Estimates for ideal, clean interfaces

Formula, Functional, Remark, Interfacial work of separation [J/m^2]
Fm-3m Pt(100) on Pnnm PtGe2(101), estimated r2SCAN+rVV10, -, 3.65
R-3m Bi4Se3(0001) on P6/mmm NdGa2(0001), estimated r2SCAN+rVV10, -, 2.38
Pt2Si(100)/ThN(111) interface, estimated r2SCAN+rVV10, -, 3.8
Mo3Si(100)/Ag(111) interface, estimated r2SCAN+rVV10, -, 2.58
NiTe2(0001)/Au(111) interface, estimated r2SCAN+rVV10, -, 1.16
Pm-3m LaMg(100) on Pm-3n Nb3Au(100), estimated r2SCAN+rVV10, -, 2.57
Cmcm TiSi2(010) on I-4 Ti3Ge(110), estimated r2SCAN+rVV10, -, 4.04
TmIn3(100)/Si(111) interface, estimated r2SCAN+rVV10, this method failed a lab check: work of separation, 2.35